Estimated by a model fitted to DFT

Q: What does ML-r²SCAN+rVV10 give for rhombohedral PdCoO$_2$(01$\bar{1}$2) grown on δ-TaNi$_3$(100)?
A: The interface separation energy is 3.15 J/m².